Output of a DFT surrogate for real and hypothetical materials (not first-principles results).

compound  space group  case  functional  remark  result
Ag2ZnSnTe4  I-4  F on Te's site, in the growth that favours it most  ML-r²SCAN+rVV10 with HSE06 band edges  further charges may be stable  formation energy for E_F in the middle of the band gap 1.68 eV
CuLiO  I4/mmm  Cl on the O site, in the growth limit that most favours this defect  ML-r²SCAN with HSE06 band edges  further charges may be stable  formation energy for E_F in the middle of the band gap 2.94 eV
Mg₃S₄Zn  P4̄3m  Sc on the Mg site, in the growth limit that most favours this defect  ML-r²SCAN with HSE06 band edges  further charges may be stable  formation energy for E_F in the middle of the band gap 0.25 eV
Bi2O2(TeO3)  Aem2  Er on Te's site, in the growth that favours it most  ML-r²SCAN+rVV10 with HSE06 band edges  further charges may be stable  formation energy for E_F in the middle of the band gap 1.76 eV
Cs₂GePb  I4̄2d  interstitial Ge, in the growth limit that most favours this defect  ML-r²SCAN+rVV10 with HSE06 band edges  further charges may be stable  formation energy for E_F in the middle of the band gap 1.25 eV
SZn  F4̄3m  Al on the Zn site, in the growth limit that most favours this defect  ML-r²SCAN with HSE06 band edges  further charges may be stable  formation energy for E_F in the middle of the band gap -0.33 eV
RbInPo2  I4/mcm  interstitial H  an ML model of the study of a defect (r²SCAN+rVV10, against HSE06's band edges)  further charges may be stable  defect formation energy at mid-gap under the most favorable growth conditions 1.63 eV
MnSi₂Te₃  C2/m  interstitial Te, in the growth limit that most favours this defect  ML-r²SCAN with HSE06 band edges  further charges may be stable  formation energy for E_F in the middle of the band gap 1.84 eV
RbKAs2P  Fmmm  Sb on As's site  an ML model of the study of a defect (r²SCAN, against HSE06's band edges)  further charges may be stable  defect formation energy at mid-gap under the most favorable growth conditions 0.15 eV
Cl₄Th  I4₁/amd  H interstitial, in the growth limit that most favours this defect  ML-r²SCAN+rVV10 with HSE06 band edges  further charges may be stable  formation energy for E_F in the middle of the band gap 1.71 eV
Mg₄S₃Te  P6̄2m  F on the S site, in the growth limit that most favours this defect  ML-r²SCAN+rVV10 with HSE06 band edges  further charges may be stable  formation energy for E_F in the middle of the band gap 0.79 eV
F₂₄Mg₄Th₃Zr  P2/c  F vacancy, in the growth limit that most favours this defect  ML-r²SCAN+rVV10 with HSE06 band edges  further charges may be stable  formation energy for E_F in the middle of the band gap -1.62 eV
BaBeO₂  R3̄c  H interstitial  an ML model of the study of a defect (r²SCAN, against HSE06's band edges)  further charges may be stable  defect formation energy at mid-gap under the most favorable growth conditions 1.01 eV
YCu8Ga7O16  C2/m  Al on Y's site, in the growth that favours it most  ML-r²SCAN with HSE06 band edges  further charges may be stable  formation energy for E_F in the middle of the band gap 0.20 eV
AgAlHg₂S₄  I4̄2m  Sr on the Ag site, in the growth limit that most favours this defect  ML-r²SCAN with HSE06 band edges  further charges may be stable  formation energy for E_F in the middle of the band gap 0.58 eV
La₃NbO₁₈Sr₆Ta₂  P1  La-on-Sr antisite, in the growth limit that most favours this defect  ML-r²SCAN with HSE06 band edges  further charges may be stable  formation energy for E_F in the middle of the band gap -1.36 eV
C3H6BiN9O  P-1  interstitial O, in the growth that favours it most  ML-r²SCAN with HSE06 band edges  further charges may be stable  formation energy for E_F in the middle of the band gap 1.65 eV
CuLi₂O₂  R3m  Li vacancy, in the growth limit that most favours this defect  ML-r²SCAN with HSE06 band edges  further charges may be stable  formation energy for E_F in the middle of the band gap 0.49 eV
PbTi3O7  P21/m  O vacancy, in the growth that favours it most  ML-r²SCAN with HSE06 band edges  further charges may be stable  formation energy for E_F in the middle of the band gap -0.10 eV
AsCd₂P₃Si₂  C2  O on the P site, in the growth limit that most favours this defect  ML-r²SCAN with HSE06 band edges  further charges may be stable  formation energy for E_F in the middle of the band gap 2.04 eV
C13H15N3S  Cc  Au on H's site, in the growth that favours it most  ML-r²SCAN with HSE06 band edges  further charges may be stable  formation energy for E_F in the middle of the band gap 2.08 eV
BeZrN2  R-3m  interstitial H, in the growth that favours it most  ML-r²SCAN with HSE06 band edges  further charges may be stable  formation energy for E_F in the middle of the band gap 0.41 eV
B₄BaBi₂O₁₀  P2₁/c  Pb on the Bi site, in the growth limit that most favours this defect  ML-r²SCAN with HSE06 band edges  further charges may be stable  formation energy for E_F in the middle of the band gap 0.07 eV
As₄SiSnZn₂  I4̄2m  interstitial As, in the growth limit that most favours this defect  ML-r²SCAN with HSE06 band edges  further charges may be stable  formation energy for E_F in the middle of the band gap 2.85 eV